A fitted model's guesses (not calculations)

monolayer MoSSe (S side down) on TiN(110) by ML-r2SCAN+rVV10 → unrelaxed separation energy per unit area 1.40 J m-2
ZrSiS/single-layer GaS by ML-r2SCAN+rVV10 → unrelaxed separation energy per unit area 0.26 J m-2
Ru(0001)/single-layer α-In2Se3 (octahedral In down) by ML-r2SCAN+rVV10 → unrelaxed separation energy per unit area 2.13 J m-2
RuAl(110)/single-layer MoSi2N4 by ML-r2SCAN+rVV10 → unrelaxed separation energy per unit area 0.42 J m-2